Values estimated by a neural network for known or invented materials (not first-principles results)

HfIr<sub>4</sub>Sn<sub>6</sub> (I-42m) was studied in ML-r2SCAN, where its bulk modulus K equals 145 GPa.
Sr<sub>3</sub>Bi<sub>2</sub>S<sub>6</sub> (Cmcm) was studied in ML-r2SCAN, where its bulk modulus K equals 49.1 GPa.
Sc<sub>4</sub>GeTe<sub>3</sub> (P6<sub>3</sub>/mmc) was studied in ML-r2SCAN, where its bulk modulus K equals 69 GPa.
Nb<sub>4</sub>Pd<sub>7</sub>Mo<sub>8</sub>Se<sub>8</sub>O<sub>16</sub> (R3m) was studied in ML-r2SCAN, where its bulk modulus K equals 115 GPa.